Estimated by a model fitted to DFT

- zinc-blende InP, Ag on In's site next to S on P's site: ML-HSE06 binding energy for Ag_In(-1) + S_P(+1) → Ag_In–S_P(0) 0.66 eV
- zinc-blende ZnS (F-43m), Ge on Zn's site next to interstitial Na: ML-predicted HSE06 binding energy (positive if they attract) (between neutral defects) 0.28 eV